Surrogate-model predictions

HfO2 (Pca21), interstitial Cu diffusion, polar orthorhombic, charge -1 by ML-r2SCAN -> diffusion barrier 1.22 eV
alpha-Al2O3 (R-3c), 1NN complex of Li occupying one Al site with Hf on the Al sublattice by ML-estimated HSE06 (remark: shallow levels aren't counted) -> -1/-2 thermodynamic level below the CBM 0.38 eV